A fitted model's guesses for known or invented materials.

ML-r2SCAN predicts that ZnRu6Sn (Pm-3) has an average elastic wave velocity vm of 3.22 km/s.
ML-r2SCAN+U gives Ni2As2O7 (P1, #1) an average elastic wave velocity vm of 3.75 km/s.